Machine-learning estimates, not calculations

ML-HSE run on monoclinic hafnia, pair made of the Li interstitial and substitutional Si on the Hf site finished: binding energy Eb (positive = bound) for (Si_Hf–Liᵢ)[-1] from Si_Hf[-2] + Liᵢ[+1] = 1.45 eV
ML-HSE run on quartz (silica) (P3₂21, no. 154), pair made of the F interstitial and substitutional Fe on the Si site finished: binding energy Eb (positive = bound) for (Fe_Si–Fᵢ)[+1] from Fe_Si[+1] + Fᵢ[0] = 0.92 eV
surrogate HSE run on diamond cubic Si (Fd-3m), Pt on Si's site next to interstitial Fe finished: binding energy Eb (positive = bound) for (Pt_Si–Feᵢ)[0] from Pt_Si[0] + Feᵢ[0] = 0.99 eV
surrogate HSE run on 3C-silicon carbide (F4̄3m, no. 216), pair made of substitutional Sn on the Si site and substitutional Al on the Si site finished: binding energy Eb (positive = bound) for (Al_Si–Sn_Si)[0] from Al_Si[0] + Sn_Si[0] = 0 eV
ML-predicted HSE run on rutile tin dioxide, pair made of substitutional P on the Sn site and substitutional Ga on the Sn site (remark: shallow levels aren't counted) finished: (+1/0) defect level above the top of the valence band = 0.64 eV
ML-estimated HSE run on zincblende cadmium telluride (F4̄3m, no. 216), Zr diffusing interstitially, doubly positive finished: migration barrier = 1.27 eV
surrogate HSE run on α-aluminum oxide (R3̄c, no. 167), pair made of substitutional K on the Al site and substitutional F on the O site finished: binding energy Eb (positive = bound) for neutral defects = 7.92 eV
ML-predicted HSE run on monoclinic ZrO2 (P21/c), C on O's site next to Fe on Zr's site (remark: shallow levels aren't counted) finished: (+6/+5) defect level above the top of the valence band = 0.24 eV
estimated HSE run on molybdenite (molybdenum disulphide) (P6₃/mmc, no. 194), pair made of substitutional Zn on the Mo site and substitutional P on the S site finished: binding energy Eb (positive = bound) for EF at the CBM = -0.99 eV
ML-HSE run on beta-Ga2O3 (C2/m), Ca on Ga's site next to Si on O's site finished: binding energy Eb (positive = bound) for Fermi level at the host's own trapped hole's level = 0.67 eV
surrogate HSE run on hafnon (hafnium silicate), pair made of a vacancy on the Hf sublattice and substitutional Sr on the Hf site (remark: shallow levels aren't counted) finished: (0/-1) defect level above the top of the valence band = 1.54 eV
ML-estimated HSE run on wurtzite gallium nitride (P6₃mc, no. 186), pair made of the F interstitial and substitutional C on the Ga site finished: binding energy Eb (positive = bound) for EF at the CBM = 1.48 eV
surrogate HSE run on cubic scandia, pair made of substitutional Re on the Sc site and substitutional Be on the Sc site finished: binding energy Eb (positive = bound) for (Be_Sc–Re_Sc)[0] from Be_Sc[-1] + Re_Sc[+1] = 0.58 eV
estimated HSE run on β-silicon nitride, pair made of substitutional Sn on the Si site and substitutional Ga on the Si site finished: binding energy Eb (positive = bound) for (Ga_Si–Sn_Si)[0] from Ga_Si[0] + Sn_Si[0] = 0.01 eV
estimated HSE run on monoclinic ordered Hf₀.₅Zr₀.₅O₂ (Pc, no. 7), pair made of an O self-interstitial and the K interstitial, long-range-ordered alloy (remark: shallow levels aren't counted) finished: (+1/-1) defect level above the top of the valence band = 2.05 eV
ML-predicted HSE run on rutile titanium dioxide (P4₂/mnm, no. 136), pair made of substitutional Si on the O site and substitutional Sc on the Ti site (remark: shallow levels aren't counted) finished: (+5/+3) defect level below the bottom of the conduction band = 1.33 eV
estimated HSE run on wurtzite AlN (P63mc), S on N's site next to Se on N's site finished: binding energy Eb (positive = bound) for EF at midgap = -0.5 eV
ML-estimated HSE run on monoclinic InGaZnO₄ (IGZO) (P2/m, no. 10), pair made of substitutional Si on the Zn site and substitutional P on the Ga site, long-range-ordered alloy (remark: shallow levels aren't counted) finished: (+4/+2) defect level above the top of the valence band = 2.28 eV
ML-HSE run on zincblende zinc sulphide (F4̄3m, no. 216), pair made of substitutional O on the S site and substitutional K on the Zn site finished: binding energy Eb (positive = bound) for (K_Zn–O_S)[-1] from K_Zn[-1] + O_S[0] = 1 eV
estimated HSE run on zincblende gallium phosphide (F4̄3m, no. 216), diffusion of P-site As via P vacancies, singly negative finished: migration barrier = 2.8 eV
ML-HSE run on alpha-quartz germania (P3₁21, no. 152), pair made of the F interstitial and substitutional Na on the Ge site finished: binding energy Eb (positive = bound) for (Na_Ge–Fᵢ)[-1] from Na_Ge[-1] + Fᵢ[0] = 1.66 eV
ML-HSE run on zincblende aluminum arsenide (F4̄3m, no. 216), diffusion of Al-site Ga via Al vacancies, triply negative finished: migration barrier = 1.95 eV
ML-estimated r²SCAN run on bixbyite yttria (Ia3̄, no. 206), Cl diffusing interstitially, singly negative finished: migration barrier = 1.58 eV
estimated HSE run on diamond-cubic germanium (Fd3̄m, no. 227), pair made of a substitutional Cl atom and a substitutional Be atom (remark: shallow levels aren't counted) finished: (0/-1) defect level below the bottom of the conduction band = 0.09 eV
ML-HSE run on zinc-blende GaAs (F-43m), Ta on Ga's site next to interstitial vanadium (V, which isn't a vacancy) finished: binding energy Eb (positive = bound) for (Ta_Ga–vanadiumᵢ)[0] from Ta_Ga[0] + vanadiumᵢ[0] = 0.66 eV